- monoclinic SrCa₂Ni₃Ir₃ [P2]: ML-r²SCAN estimated band gap 0.0 eV